Estimated by a model fitted to DFT

With ML-predicted r2SCAN+rVV10, we obtain for the MnAs(10-10) [P63/mmc]/CdS(100) [F-43m] interface (remark: this method failed a lab check: work of separation) a work of separation (WoS) of 1.26 J/m^2. With ML-predicted r2SCAN+rVV10, we obtain for the CoSi2(111) [Fm-3m]/Y2C(0001) [R-3m] interface a work of separation (WoS) of 3.81 J/m^2. Calculations on I-42d CdSiAs2(110) on P-4m2 AlGaAs2(100) [zincblende (110)] with ML-predicted r2SCAN+rVV10 yield a work of separation (WoS) of 1.68 J/m^2. With ML-predicted r2SCAN+rVV10, we obtain for the TiAl3(101) [I4/mmm]/Ta2Ni(110) [I4/mcm] interface a work of separation (WoS) of 4.3 J/m^2. Calculations on an Ir(001)/LaScO3(010) (orthorhombic perovskite structure) stack with ML-predicted r2SCAN+rVV10 (remark: this method failed a lab check: a work of adhesion's change between two substrates) yield an interfacial cleavage energy of 1.61 J/m^2. Calculations on the TiTc(110) [Pm-3m]/NbP(001) [I41md] interface with ML-predicted r2SCAN+rVV10 yield a work of separation (WoS) of 4.46 J/m^2. Calculations on P213 RuGe(100) on I4/mmm Na4OI2(001) with ML-predicted r2SCAN+rVV10 yield a work of separation (WoS) of 0.84 J/m^2. Calculations on the Nb(110) [Im-3m]/CoGe(110) [C2/m] interface with ML-predicted r2SCAN+rVV10 yield a work of separation (WoS) of 4.19 J/m^2.